| formula | symmetry | system | method | remark | ionization energy [eV] |
|---|---|---|---|---|---|
| hexagonal BaGdSi$_{4}$N$_{7}$(11-20) | P6$_{3}$mc | from the bulk band edges | ML-r²SCAN | - | 5.62 |
| monoclinic Al$_{31}$Ge$_{16}$AsTe$_{16}$(010) | P2 | from the bulk band edges | ML-r²SCAN | - | 4.96 |
| orthorhombic CaCoOS(110) | Ima2 | from the bulk band edges | ML-r²SCAN | - | 4.84 |
| MgWO4 | P21/c | (11-1) surface, from the bulk band edges | ML-r²SCAN+U | - | 8.00 |
| Na2Cr2SnSe6 | C2/m | (310) surface, from the bulk band edges | ML-HSE06 | - | 5.73 |
| RaZnO2 | Cmcm | (110) surface, from the bulk band edges | ML-r²SCAN | - | 3.46 |
| Ta2Pt3S8 | Pbam | (010) surface, from the bulk band edges | ML-HSE06 | - | 6.08 |
| tetragonal Sr$_{8}$Zr$_{3}$Sb$_{4}$O$_{24}$(112) | I4/mmm | from the bulk band edges | ML-r²SCAN | - | 5.34 |
| orthorhombic Dy$_{2}$TiTe$_{5}$(001) | Pnma | from the bulk band edges | ML-r²SCAN | 4f levels left out | 5.07 |
| Mg2Sn2As3P | C2 | (001) surface, from the bulk band edges | ML-r²SCAN+rVV10 | - | 4.79 |
| tetragonal Gd$_{2}$W$_{3}$O$_{12}$(001) | P-42$_{1}$m | from the bulk band edges | ML-HSE06 | - | 10.01 |
| ZnV2O6 | Ccce | (010) surface, from the bulk band edges | ML-r²SCAN | - | 8.62 |
| Mg2SeS | R-3m | (0001) surface, from the bulk band edges | ML-r²SCAN+rVV10 | - | 6.54 |
| AlNb3O9 | C2/c | (201) surface, from the bulk band edges | ML-HSE06 | - | 9.55 |
| monoclinic MoTeO$_{6}$(010) | Pc | from the bulk band edges | ML-HSE06 | - | 10.23 |
| tetragonal Mg$_{2}$SnO$_{4}$(101) | P4$_{1}$22 | from the bulk band edges | ML-HSE06 | - | 6.94 |
| triclinic LiCa$_{3}$GaS$_{4}$IBr(11-2) | P-1 | from the bulk band edges | ML-r²SCAN+rVV10 | - | 6.09 |
| CuPuH2Cl8 | P-1 | (1-22) surface, from the bulk band edges | ML-HSE06 | - | 8.44 |
| monoclinic GdSrO$_{4}$(010) | C2/c | from the bulk band edges | ML-r²SCAN | - | 4.55 |
| orthorhombic Sr$_{2}$YCu$_{2}$CoO$_{7}$(113) | Fmmm | from the bulk band edges | ML-HSE06 | - | 5.62 |
| monoclinic Sb$_{4}$Te$_{3}$Se$_{3}$(211) | Cm | from the bulk band edges | ML-r²SCAN | - | 4.74 |
| rhombohedral Fr$_{2}$Zr$_{3}$OF$_{12}$(10-14) | R-3m | from the bulk band edges | ML-HSE06 | - | 9.42 |
| trigonal K$_{2}$Pb$_{2}$Ge$_{2}$O$_{7}$(10-10) | P-3 | from the bulk band edges | ML-r²SCAN | - | 5.21 |
| monoclinic TaGeTeAsS$_{7}$(100) | P2$_{1}$/c | from the bulk band edges | ML-r²SCAN+rVV10 | - | 5.71 |
| monoclinic Sr$_{2}$BiSbO$_{6}$(001) | C2/m | from the bulk band edges | ML-HSE06 | - | 3.95 |
| monoclinic Ca$_{5}$Ga$_{3}$SiSbAs$_{4}$(11-2) | C2 | from the bulk band edges | ML-r²SCAN | - | 4.02 |
| Ce3ZnAlS7(0001) surface | P63, no. 173 | from the bulk band edges | ML-HSE06 | - | 6.12 |
| orthorhombic Fe$_{2}$AlCrO$_{6}$(100) | Pna2$_{1}$ | from the bulk band edges | ML-HSE06 | - | 7.09 |
| trigonal BaBe$_{2}$As$_{2}$(0001) | P-3m1 | from the bulk band edges | ML-r²SCAN+rVV10 | - | 3.65 |
| monoclinic ScPO$_{4}$(101) | P2$_{1}$/m | from the bulk band edges | ML-r²SCAN+rVV10 | - | 8.37 |
| cubic MgCd$_{7}$Se$_{8}$(110) | F-43m | from the bulk band edges | ML-HSE06 | - | 6.40 |
| KDy(SO4)2·H2O | P21/c | (011) surface, from the bulk band edges | ML-r²SCAN | 4f levels left out | 7.51 |